CuGa5S8 (I-43m); ML-r2SCAN; vibrational free energy (298 K) -1 meV/atom
Mg₄As₆N₁₂Se (I-43m); ML-r2SCAN; vibrational free energy (298 K) 62 meV/atom
MnPtSb (F-43m); ML-r2SCAN; vibrational free energy (298 K) -37 meV/atom
Cs2CdI2Cl2 (I4/mmm); ML-r2SCAN+rVV10; vibrational free energy (298 K) -77 meV/atom